Task: estimate the ML-r2SCAN result for a dilute Ti impurity in hexagonal Ru (No. 194).
Answer: solution energy relative to the elemental solute -1.09 eV

Task: estimate the ML-r2SCAN result for monoclinic Nb₂ReMo (No. 12).
Answer: shear modulus G 109 GPa